{"compound": "amorphous SiO2–HfO2 dielectric stack incorporating a layer of P–U–O with cation fractions of 50% P and 50% U", "method": "ML-r2SCAN", "remark": "a learned potential made the glass; this method failed a lab check; the HfO2 is largely crystalline", "change in threshold voltage [V]": -0.452}
{"compound": "film of Au(001) on scheelite-structured CaMoO4(001)", "method": "ML-r²SCAN+rVV10", "remark": "this method failed a lab check", "interfacial work of separation [J m⁻²]": 0.49}
{"compound": "Eu7Tm8YTe16", "space_group": "R-3m", "method": "ML-r²SCAN+rVV10", "remark": "4f levels left out", "predicted E_gap [eV]": 0.00}
{"compound": "a-Si0.68Ca0.24P0.08Ox", "method": "ML-r²SCAN+rVV10", "remark": "a learned potential made the glass", "volumetric mass density [g cm⁻³]": 2.51}
{"compound": "Pd(100) contact to 1L GaS", "method": "ML-r²SCAN+rVV10 with HSE06 band edges", "remark": "this method failed a lab check", "Ec − EF at the interface [eV]": 1.15}
{"compound": "Rb2HgTe2", "space_group": "Ibam", "system": "(001) surface", "method": "ML-r²SCAN+rVV10", "E_surf [J m⁻²]": 0.23}
{"compound": "neodymium thallium carbide (Nd3TlC)", "space_group": "Pm-3m", "method": "ML-r2SCAN", "unscreened plasma frequency [eV]": 1.46}
{"compound": "WN on BeTe(110)", "method": "ML-r2SCAN", "areal energy density of the interface [J m⁻²]": -0.93}
{"compound": "bismuth gallium selenide (BiGa7Se20)", "space_group": "Cm", "system": "(010) surface plane, from the bulk band edges", "method": "ML-HSE06", "ionisation energy [eV]": 5.84}
{"compound": "strontium gold scandium sulfide (SrAuScS3)", "space_group": "Pnma", "method": "ML-HSE06", "ε_inf": 6.84}
{"compound": "Cu2Ta3WIr6O24", "space_group": "P1", "method": "ML-HSE06", "predicted E_gap [eV]": 0.09}
{"compound": "Ga2Ag2TeS3", "space_group": "C2", "system": "S antisite on the Ga site", "method": "ML-r²SCAN+rVV10 with HSE06 band edges", "remark": "further charges may be stable", "(0/-) level relative to the valence band maximum [eV]": 0.84}
{"compound": "film of Al(111) on rock salt-structured BaO(001)", "method": "ML-r²SCAN+rVV10", "remark": "this method failed a lab check", "interfacial work of separation [J m⁻²]": 0.94}
{"compound": "junction between AlSb0.375As0.625 and In0.5625Al0.4375As0.9375P0.0625, strained to In0.5Al0.5As (001)", "method": "ML-HSE06 + SOC", "remark": "this method failed a lab check", "valence band offset ΔEv (positive if lower in In0.5625Al0.4375As0.9375P0.0625) [eV]": 0.19}
{"compound": "AlSb/In0.625Al0.375As0.6875Sb0.3125 on GaSb(001)", "method": "ML-HSE06 + SOC", "remark": "this method failed a lab check", "valence band offset ΔEv (positive if lower in In0.625Al0.375As0.6875Sb0.3125) [eV]": 0.09}
{"compound": "O-terminated diamond(110)/ZrIr2 interface", "method": "ML-r2SCAN", "areal energy density of the interface [J m⁻²]": -0.18}
{"compound": "a-Al0.51Y0.46Zr0.03Ox", "method": "ML-r2SCAN", "remark": "a learned potential made the glass", "zero-frequency dielectric constant": 13.7}
{"compound": "strontium bismuth antimonide (Sr4Bi2Sb)", "space_group": "I-42d", "method": "ML-r²SCAN+rVV10", "incompressibility [GPa]": 33.6}
{"compound": "orthorhombic Ag2BaSnS4(010) with an orthorhombic Cs2Se3(110) overlayer", "method": "ML-r²SCAN+rVV10", "remark": "this method failed a lab check", "interfacial work of separation [J m⁻²]": 0.32}
{"compound": "monolayer SnSe2 on Cu(110)", "method": "ML-r²SCAN+rVV10", "unrelaxed work of adhesion [J m⁻²]": 3.69}
{"compound": "MgSnNP", "space_group": "I212121", "system": "N on P's site, in the growth that favours it most", "method": "ML-r²SCAN+rVV10 with HSE06 band edges", "remark": "further charges may be stable", "defect formation energy at mid-gap [eV]": 1.89}
{"compound": "Zr5Co2Ir intermetallic", "space_group": "I4/mcm", "method": "ML-r2SCAN", "unscreened plasma frequency [eV]": 2.28}
{"compound": "dysprosium bismuth selenide (DyBiSe3)", "space_group": "R3m", "method": "ML-r2SCAN", "hole eff. mass [m₀]": 0.67}
{"compound": "Sn3Co2MoO9", "space_group": "P1", "method": "ML-r²SCAN+U and HSE06", "static relative permittivity": 19.2}
{"compound": "actinium iron oxide (AcFeO3)", "space_group": "Pnma", "system": "T = 300 K", "method": "ML-r²SCAN+U", "lattice thermal conductivity κl in the absence of isotopic disorder [W/m-K]": 4.4}
{"compound": "a-Ge–Si–Te (22 at.% Ge, 18 at.% Si and 60 at.% Te)", "method": "ML-r²SCAN+rVV10", "remark": "a learned potential made the glass", "ΔEf [eV per atom]": 0.03}
{"compound": "β-In0.25Ga1.75O3/β-Al0.25In0.25Ga1.5O3 on β-Al1.25In0.25Ga0.5O3(010)", "method": "an ML model of a dielectric-dependent hybrid + SOC", "remark": "this method failed a lab check", "conduction band offset ΔEc (positive if lower in β-In0.25Ga1.75O3) [eV]": 0.24}
{"compound": "GaAs(001)/ScH2 interface", "method": "ML-r2SCAN", "areal energy density of the interface [J m⁻²]": 0.11}
{"compound": "GaBa2P2F", "space_group": "Ibam", "method": "ML-HSE06+D3", "predicted E_gap [eV]": 1.33}
{"compound": "RuBe2Ni", "space_group": "R-3", "method": "ML-PBEsol", "predicted E_gap [eV]": 0.00}
{"compound": "junction between β-Al0.5In0.25Ga1.25O3 and β-Al1.25In0.25Ga0.5O3, strained to β-Al0.25Ga1.75O3 (−201)", "method": "an ML model of a dielectric-dependent hybrid + SOC", "remark": "this method failed a lab check", "conduction band offset ΔEc (positive if lower in β-Al0.5In0.25Ga1.25O3) [eV]": 0.50}
{"compound": "monoclinic Ni3Sn4(001) with an orthorhombic PtGe(001) overlayer", "method": "ML-r²SCAN+rVV10", "remark": "this method failed a lab check", "interfacial work of separation [J m⁻²]": 2.00}